Estimated by a model fitted to DFT

Formula	Symmetry	System	Theory	Activation energy for migration [eV]
ZrO2	P21/c	S migration by the vacancy mechanism, monoclinic, on O's site, paired with a vacancy of O, charge -2	surrogate r2SCAN	2.97